ML-r²SCAN predicts that Sr3In2As4(110) (space group C2/c) has an estimated gap at face of 1.1 eV.
ML-r²SCAN predicts that ScTaS4(010) (space group Pnc2) has an estimated gap at face of 0.9 eV.
ML-r²SCAN gives YGaO3(11-20) (space group P6_3cm) an estimated gap at face of 3.4 eV.
ML-r²SCAN gives PrNdF6(10-10) (space group P321) (remark: 4f levels left out) an estimated gap at face of 7.2 eV.
ML-r²SCAN+rVV10 predicts that KAgS(001) (space group Pmma) has an estimated gap at face of 2.1 eV.
ML-r²SCAN gives the (10-1) surface of RbLiHgF4 (space group P21/m) an estimated gap at face of 2.8 eV.
ML-r²SCAN gives Fr2Zn3S4(010) (space group Ibam) an estimated gap at face of 3.0 eV.
ML-r²SCAN predicts that the (20-1) surface of Al4GeO8 (space group C2/m) has an estimated gap at face of 3.6 eV.
ML-r²SCAN+rVV10 predicts that Sn2(PO4)F(101) (space group P-42_1m) has an estimated gap at face of 3.2 eV.
ML-r²SCAN predicts that Sr2Ge3O8(110) (space group C2/m) has an estimated gap at face of 3.5 eV.
ML-r²SCAN gives Zn2OTe(101) (space group I-42d) an estimated gap at face of 0.7 eV.
ML-r²SCAN predicts that Sr2(O2)Br2(001) (space group C2/m) has an estimated gap at face of 3.5 eV.
ML-r²SCAN+U gives the (01-12) surface of CaMgF6 (space group R-3) an estimated gap at face of 2.2 eV.
ML-r²SCAN+rVV10 gives As2Te2S(201) (space group C2/m) an estimated gap at face of 0.6 eV.
ML-r²SCAN+U predicts that NiCO3(10-11) (space group R-3c) has an estimated gap at face of 2.6 eV.
ML-r²SCAN+rVV10 predicts that Ba2CaSb2(101) (space group P4/mmm) has an estimated gap at face of 0.7 eV.
ML-r²SCAN+U gives Ca2Cu6O13(100) (space group C2/m) an estimated gap at face of 0.4 eV.
ML-r²SCAN+rVV10 gives the (130) surface of Rb3Sb4 (space group Fdd2) an estimated gap at face of 0.4 eV.
ML-r²SCAN gives the (11-20) surface of Y3(TeO6)(BO3) (space group P63) an estimated gap at face of 3.4 eV.
ML-r²SCAN gives Ba3Y2O6(001) (space group I4/mmm) an estimated gap at face of 2.9 eV.
ML-r²SCAN+U gives Co2P3O10(01-1) (space group P-1) an estimated gap at face of 0.3 eV.
ML-r²SCAN+U predicts that Ba3Fe2O5(041) (space group Cmmm) has an estimated gap at face of 1.3 eV.
ML-r²SCAN predicts that Ag2TiF6(210) (space group P4_2/mnm) has an estimated gap at face of 2.4 eV.
ML-r²SCAN+rVV10 predicts that Ag2ZnSiTe4(101) (space group I-42m) has an estimated gap at face of 0.5 eV.